At the ML-r2SCAN+U level, YHfO$_3$ (space group Pnma) shows a predicted dE_g/d ln V of 0.39 eV. According to ML-r2SCAN shifted to the HSE06 gap, neodymium tin oxide (Nd$_2$Sn$_2$O$_7$) (space group P2$_1$) has a long-wavelength limit of the optical refractive index n$_∞$ of 1.98.